Properties predicted by machine learning for real and hypothetical materials:

| compound | method | remark | work of adhesion (at most twice the metal's surface energy) [J/m²] |
|---|---|---|---|
| Ir(111) on C(110) (diamond structure) | ML-r²SCAN+rVV10 | this method failed a lab check | 4.88 |
| Rh (111) on top of TiAl-ended Ti<sub>3</sub>AlN (001) | ML-r²SCAN+rVV10 | this method failed a lab check | 5.0 |
| Ni (111) on top of IrSi (011) | ML-r²SCAN+rVV10 | this method failed a lab check | 3.79 |
| TiN (001) on top of MgB<sub>2</sub> (10−11) | ML-r²SCAN+rVV10 | this method failed a lab check | 1.71 |
| Rh (111) on top of TiB (210) | ML-r²SCAN+rVV10 | this method failed a lab check | 5.3 |
| Na(110) on GeO2(101) (rutile structure) | ML-r²SCAN+rVV10 | this method failed a lab check | 0.61 |
| Sn (100) on top of V-ended V<sub>3</sub>Si (111) | ML-r²SCAN+rVV10 | this method failed a lab check | 1.18 |
| Os (0001) on top of V<sub>2</sub>C (111) | ML-r²SCAN+rVV10 | this method failed a lab check | 4.45 |
| CuAu (101) on top of NbC (001) | ML-r²SCAN+rVV10 | this method failed a lab check | 2.06 |
| Fe (110) on top of MoN (10−10) | ML-r²SCAN+rVV10 | this method failed a lab check | 3.49 |
| RuAl (110) on top of ZnAl<sub>2</sub>O<sub>4</sub> (001) | ML-r²SCAN+rVV10 | this method failed a lab check | 1.08 |
| Zr(0001) on TaN-ended Ta2N(−12−11) (ε-Fe2N structure) | ML-r²SCAN+rVV10 | this method failed a lab check | 3.91 |
| V (110) on top of Ni<sub>2</sub>B (101) | ML-r²SCAN+rVV10 | this method failed a lab check | 5.4 |
| Cd (0001) on top of Ta<sub>2</sub>Si (112) | ML-r²SCAN+rVV10 | this method failed a lab check | 0.92 |
| Ag (001) on top of NbC (110) | ML-r²SCAN+rVV10 | this method failed a lab check | 2.41 |
| CuPd (110) on top of C-ended WC (0001) | ML-r²SCAN+rVV10 | this method failed a lab check | 3.87 |